| Formula | Symmetry | Theory | Result |
|---|---|---|---|
| orthorhombic CeCoAl4 | Pmma, no. 51 | ML-r2SCAN | imaginary dielectric function ε2(633 nm) 26.6 |
| rhombohedral Ba8La21Bi7Te2Au9 | R-3m, no. 166 | ML-r2SCAN+rVV10 | single-crystal elastic constant C13 25 GPa |